ML-DFT (r2SCAN) gives the (311) surface of ReNb in Cmmm a surface energy of 3.13 J m-2.
ML-DFT (r2SCAN) gives a (111) slab of GaW<sub>2</sub> in P4<sub>2</sub>/mnm, No. 136 a surface energy of 2.49 J m-2.
ML-DFT (r2SCAN) gives a (101) slab of In<sub>4</sub>AuCs in P4/nmm, No. 129 a surface energy of 0.38 J m-2.
ML-r2SCAN+rVV10 predicts that a (100) slab of BeMgSrAsP in Fm-3m, No. 225 has a surface energy of 0.75 J m-2.
ML-DFT (r2SCAN) gives a (103) slab of Ni<sub>12</sub>V<sub>5</sub>K<sub>2</sub>Se<sub>4</sub>S<sub>4</sub> in P4/mmm, No. 123 a surface energy of 0.71 J m-2.
ML-DFT (r2SCAN) gives the (001) surface of MnCrAl4 in P4/mmm a surface energy of 1.38 J m-2.
ML-DFT (r2SCAN) gives the (01-15) facet of InRhB2O6 in #148 a surface energy of 1.36 J m-2.
ML-r2SCAN+rVV10 predicts that a (11-22) slab of NF<sub>5</sub> in P6<sub>3</sub>/mmc, No. 194 has a surface energy of 0.05 J m-2.